| Compound | Space group | System | Theory | Remark | Result |
|---|---|---|---|---|---|
| cubic YSb (100)/chalcopyrite AgAlTe₂ (101) stack | - | - | ML-r2SCAN+rVV10 with HSE06 band edges | this method failed a lab check | electron barrier 1.09 eV |
| Sr₂SnVO₆(112) surface | P2₁/c | - | ML-r2SCAN+U | - | ionization potential 5.04 eV |
| junction between LaInO₃ and KNbO₃, coherently strained to (001)-oriented AgTa₀.₂₅Sb₀.₇₅O₃ | - | - | an ML model of a dielectric-dependent hybrid + SOC | this method failed a lab check | hole barrier from the first layer into the second 0.24 eV |
| Pu₄Al₆Ge₄O₂₅ | P2₁ | - | ML-DFT-r2SCAN | without LO-TO splitting | top optical phonon 869 cm⁻¹ |
| Ta₂Nb₆RuN₃ | Amm2 | - | ML-DFT-r2SCAN | - | resistivity at 300 K 44.4 μΩ cm |
| Ce₈Hf₄AgPt₂N₉ | R3̄m | Ag/Hf site exchange, charge: 0 | ML-DFT-r2SCAN | - | energy to exchange two nearby atoms 2.76 eV |
| barium metaniobate | Pbcn | - | ML-DFT-r2SCAN | - | electronic permittivity 4.21 |
| Ge₃Ta(010) surface | Cmcm | - | ML-RPBE | - | adsorption energy of O by RPBE 0.33 eV |
| glassy Hf₀.₇₅La₀.₁₄Mg₀.₁₁O₁.₈₂ | - | - | ML-r2SCAN+rVV10 | a learned potential made the glass | Young's modulus 133 GPa |
| HfTa3B4 | Pnma | - | ML-DFT-r2SCAN | - | bulk modulus 275 GPa |
| ZrPd₃ deposited on ZnO (101̄0) | - | - | ML-DFT-r2SCAN | - | interface energy 0.20 J/m² |
| Cu₂PuCl₈ | C2/m | - | ML-r2SCAN+rVV10 | - | hole mass 4.5 m_e |